Estimates, from a fitted model

Columns: ML-estimated bandgap [eV]; ML-estimated static dielectric constant; ML-estimated T_m [K]; ML-estimated formation enthalpy [eV/atom]
Mg0.91Fe0.09O | 4.3, 10.9, 2321, -2.94
Na3ErMnAl2Se7 | 2.6, 10.1, 1167, -1.35
Ba1 Mn3 O4 (No. 223) | 2.5, 16.8, 1680, -2.24
Cd0.5In2.25Li0.015Ag0.235Te4 | 0.76, 13.6, 998, -0.41
Zn2.91Fe0.09N2 | 1.5, 15.6, 1475, -0.13
Be1 Sb2 Si1 | 1.2, 12.3, 1202, -0.01
NaYOs4O10 | 0.30, 19.8, 1698, -1.68
Co1 Se3 Tl1 | 0.79, 20.5, 897, -0.32
Pb1.8Ba0.2SeS | 0.64, 151, 1227, -0.66
Ga0.96Sb1.04Te0.06 | 0.70, 16.3, 912, -0.21
Cl4 Nd20 O63 Ti12 | 3.6, 25.6, 1978, -3.39
O9 S1 Ti3 (No. 147) | 3.1, 23.5, 1361, -2.71
Ba1.9Sr0.1Ca2Cu3HgO8 | 1.4, 18.4, 1529, -1.95
As1 Au1 Rb2 S4 | 2.0, 8.2, 842, -0.70
Br12 Sb3 Yb1 | 2.3, 11.2, 531, -0.96
RbZr1.6W0.4O6 | 3.7, 18.4, 1776, -2.95
Hf1.4Ti0.6O4 | 3.6, 28.7, 2340, -3.63
Ba1 O5 Pt1 Tb2 | 2.8, 22.6, 2330, -3.00
Pb1 Rb4 Se6 Y2 | 2.0, 12.5, 1296, -1.59
Mg0.87Sn0.13O | 5.3, 14.2, 2167, -2.84
Ba2CaSe0.25Te0.75O6 | 3.9, 14.8, 2164, -2.65
Al2 Mg1 Se4 | 3.5, 8.7, 1368, -1.24
Bi(SbO3)3 | 3.2, 16.8, 1525, -1.52
Dy2Ti0.9Be2V0.1O7 | 3.3, 20.0, 1995, -3.48
Y2Zr2O7 | 4.8, 33.4, 2538, -3.84
Zn0.01SePb0.99 | 0.26, 249, 1327, -0.50
Bi2 Ni1 O12 Te4 | 3.1, 19.4, 1079, -1.18
LiInTe0.1Se1.9 | 2.5, 8.7, 1133, -0.96
Zn2Te0.8S0.2Se (No. 122) | 2.3, 9.7, 1546, -0.76
Na2PdBr6 | 1.5, 7.8, 596, -0.99
Co1 Sn1 Te1 | 0.19, 38.0, 1178, -0.22
Ag1 In2 Li1 S4 | 2.4, 8.3, 1236, -0.81